ML-estimated formation enthalpy [CeU] = -0.02 eV/atom
ML-estimated formation enthalpy [O4TmU] = -3.81 eV/atom
ML-estimated formation enthalpy [CePuB12] = -0.46 eV/atom